According to ML-r2SCAN+rVV10, R3m RbIO3(11-20) on F-43m BN(110) has a potential step due to the interface dipole of -1.72 eV.

At the ML-r2SCAN+rVV10 level, Fm-3m K2O(110) on R-3 ScCl3(0001) shows a potential step due to the interface dipole of -1.78 eV.

At the ML-r2SCAN+rVV10 level, the half-Heusler YPtSb(110)/cuprite Cu2O(110) interface, coincidence cell 2 shows a potential step due to the interface dipole of -0.19 eV.

At the ML-r2SCAN+rVV10 level, C2/c GdNbO4(010) on Pnma SrY2O4(100) shows a potential step due to the interface dipole of 1.77 eV.

At the ML-r2SCAN+rVV10 level, the tetragonal BaAu2O4(110)/orthorhombic Ta3N5(001) interface shows a potential step due to the interface dipole of 0.57 eV.

According to ML-r2SCAN+rVV10, the tetragonal ZnF2(100)/hexagonal MoS2(0001) interface has a potential step due to the interface dipole of 0.24 eV.

At the ML-r2SCAN+rVV10 level, Fm-3m Mg2Si(111) on P63/mmc BN(0001), fit 2 shows a potential step due to the interface dipole of 0.62 eV.

According to ML-r2SCAN+rVV10, the δ-NbN(100)/Mg2SnO4(010) [Imma] [spinel (110)] interface has a potential step due to the interface dipole of -0.55 eV.

At the ML-r2SCAN+rVV10 level, Pnma LaYO3(001) on I-42d CuInSe2(101) shows a potential step due to the interface dipole of -1.44 eV.

At the ML-r2SCAN+rVV10 level, the orthorhombic AlGaN2(100) [wurtzite (11-20)]/cubic CaO(100) interface shows a potential step due to the interface dipole of 2.69 eV.

At the ML-r2SCAN+rVV10 level, the cubic RbBr(100)/cubic CuI(110) interface shows a potential step due to the interface dipole of -1.06 eV.

According to ML-r2SCAN+rVV10, the SiO2(100) [P41212]/cubic CrN(100) interface has a potential step due to the interface dipole of 2.36 eV.

At the ML-r2SCAN+rVV10 level, Fm-3m Ac(100) on Pnna GeAsSe(001) shows a potential step due to the interface dipole of -2.24 eV.

According to ML-r2SCAN+rVV10, the cubic YH2(111)/orthorhombic RuSb2(110) interface has a potential step due to the interface dipole of -1.57 eV.

According to ML-r2SCAN+rVV10, P-3m1 BaMg2Sb2(0001) on R-3m Ba2PCl(0001) has a potential step due to the interface dipole of -0.02 eV.

According to ML-r2SCAN+rVV10, the monoclinic InGa3N4(010) [wurtzite (11-20)]/monoclinic Cu2SiS3(010) interface has a potential step due to the interface dipole of -0.88 eV.